compound & space group & functional & conduction-band effective mass [m0] \\
\hline
CsK3Mg3FeSbBr15 & P312 & ML-r²SCAN+rVV10 & 24 \\
C6H4CuNO2 & C2/c & ML-r²SCAN+rVV10 & 4 \\
La2HfO5 & Cmcm & ML-r2SCAN & 0.6 \\
Sn4N2AtBr & Cmme & ML-r²SCAN+rVV10 & 0.3 \\
Li6Ca6HC6Cl9 & R-3 & ML-r2SCAN & 1.8 \\
C14H14MnN4O4 & Iba2 & ML-r²SCAN+rVV10 & 7 \\
CsAu2CrF8 & P-1 & ML-r²SCAN+U & 4 \\
Ca2ZrSe4 & P31m & ML-r2SCAN & 0.7 \\
Ba2RuH6 & Fm-3m & ML-r2SCAN & 0.9 \\
Na2CuSeSO8 & P21/m & ML-r²SCAN+U & 22 \\
ordered SnSe0.0625S1.9375 & R3m & ML-r²SCAN+rVV10 & 0.4 \\
C18H12N2O2Os & P21/c & ML-r²SCAN+rVV10 & 6 \\
RbHgSbCl6 & P312 & ML-r²SCAN+rVV10 & 1.1 \\
WTe3O12 & P2 & ML-r2SCAN & 0.6 \\
Ge2HgSnP2Se2 & C2 & ML-r²SCAN+rVV10 & 0.22 \\
C14H21V3OCr & P-1 & ML-r²SCAN+rVV10 & 16 \\
PbTe23S12O84 & P1 & ML-r2SCAN & 5 \\
Sc3Mn3FeCl18F3 & C2/m & ML-r²SCAN+U+rVV10 & 6 \\
Rb3Nb2ZnHg2F19 & P-1 & ML-r²SCAN+rVV10 & 1.7 \\
ordered Al0.5In12Ga3.5Rh2O15 & Pmn2_1 & ML-r2SCAN & 0.4 \\
C14H8Br6 & P-42_1m & ML-r²SCAN+rVV10 & 3 \\
TlOH & P2_1 & ML-r²SCAN+rVV10 & 0.4 \\
Sr2YNbO6 & Pn-3 & ML-r2SCAN & 0.9 \\
H6C2NO2 & Pnnm & ML-r²SCAN+rVV10 & 3 \\
LiIn4Br5 & P2_1/m & ML-r²SCAN+rVV10 & 0.4 \\
Ho2SiO4Te & Pbcm & ML-r2SCAN & 1.5 \\
Ca2AlF8 & C2/m & ML-r2SCAN & 11 \\
ordered Zr0.5Ti0.5S3 & Pm & ML-r2SCAN & 1.0 \\
Ba3Sr6Ca2MgO12 & P-1 & ML-r2SCAN & 0.7 \\
C13H14Cl2Sb2O2SeS & P-1 & ML-r²SCAN+rVV10 & 4 \\
Li2Tl2SnTe4 & P321 & ML-r²SCAN+rVV10 & 0.4 \\
PrAlF6 & R-3 & ML-HSE06 with spin-orbit coupling where it matters, over all directions & 3 \\